Calculated results with some random noise added

approximate HSE06 hybrid DFT gives F on C's site next to Ge on Si's site in 4H-SiC (space group P63mc) a binding energy (positive if they attract) (between neutral defects) of 0.46 eV. approximate HSE06 hybrid DFT predicts that La(Hf)–H(i) in monoclinic HfO2 (remark: the host may rearrange around La_Hf–H_i(+2); the host may rearrange around La_Hf(+1)) has a binding energy (positive if they attract) (La_Hf(+1) + H_i(+1) → La_Hf–H_i(+2)) of 0.13 eV. approximate HSE06 hybrid DFT predicts that Li(Zn)–Si(Ga) in indium gallium zinc oxide (InGaZnO4) (space group P2/m, #10) (ordered alloy) has a binding energy (positive if they attract) (Fermi level at the conduction band's bottom) of 0.23 eV. approximate HSE06 hybrid DFT gives Al(Hf)–F(O) in ordered Hf0.5Zr0.5O2 (space group Pc, #7) (ordered alloy) a binding energy (positive if they attract) (Fermi level at the conduction band's bottom) of 0.11 eV.